Approximate values: calculated results with some random noise added.

We consider Al_Si at the a-Ti0.50(Si,Ge)0.50/Si0.5Ge0.5 interface (wide sample 7, layer 2, site 1, nearest neighbors: 2 Ge, 2 Si), for which the approximate HSE06 with spin–orbit coupling electron barrier height shift is 0.19 eV.
Next is interstitial Ag (Ag_i) diffusion in ordered zinc blende Si0.5Ge0.5 (singly positive), where approximate r²SCAN puts the barrier to long-range migration in three dimensions at about 0.4 eV.
In the approximate HSE06 with spin–orbit coupling description of Al0.1875Ga0.8125N/Al0.75Ga0.25N on GaN(0001) (remark: this method failed a lab check: barrier for holes), the VBM of Al0.1875Ga0.8125N relative to Al0.75Ga0.25N is about 0.3 eV.
The approximate r²SCAN result for the barrier to long-range migration in three dimensions of interstitial B (B_i) diffusion in Ge (singly positive) is 0.7 eV.
Checked the approximate r2SCAN+rVV10 rigid work of separation for monolayer GeS contacted by Cd (10-10) and got about 0.5 J m⁻².
With the approximate r2SCAN+rVV10 with HSE06 band edges functional, the CBM of In2Se3-oct relative to MoO3 for 1L-In2Se3-oct/1L-MoO3 (remark: unreliable, as it has next to no gap) works out to about 1.17 eV.
Evaluating the energy barrier for migration within the (0 0 1) plane for interstitial Ni (Ni_i) diffusion in GaN (net charge 0) with approximate r²SCAN gives about 1.2 eV.
With exchange and correlation described by approximate HSE, the highest solute-jump saddle-point energy Esp for the C–vacancy pair moving on the O sublattice in MgO (doubly negative) is 4.75 eV.
Turning to sample 4 of the a-Ti0.33(Si,Ge)0.67/Si0.5Ge0.5 contact stack with B in place of Si in the amorphous layer (site 7, coordination shell of 4 Ti, 2 Ge and 2 Si), the approximate HSE06 (Ansatz, unrelaxed) electron barrier height shift amounts to about -0.1 eV.
With exchange and correlation described by approximate r²SCAN, the E_seg,min for Ba dissolved in Ag at 750 K is -1.57 eV.
With approximate HSE, the metastable (+3/+2) thermodynamic transition level above the valence band edge for N on O's site next to Nb on Zr's site in monoclinic ZrO2 (P21/c) is 1.46 eV.
We report the approximate r2SCAN (VASP, relaxed) segregation energy E_seg from the bulk for P in a void of the film (site 2, with 3 Zr and 3 Si as neighbours) at a contact of amorphous Zr0.50Si0.50 on Si, sample 2 as -1.52 eV.
Checked the approximate r²SCAN metastable (+2/+1) thermodynamic transition level above the valence band edge for C on Al's site next to Hf on Al's site in α-Al2O3 (R-3c) and got 3.5 eV.
According to approximate HSE06 with spin–orbit coupling, the segregation energy E_seg from the bulk for an amorphous Ti0.50(Si,Ge)0.50 contact on Si0.5Ge0.5 (sample 4) with the Ge atom at site 2 of layer 1 (coordinated to 2 Ti, 2 Ge and 2 Si) replaced by In equals -0.80 eV.
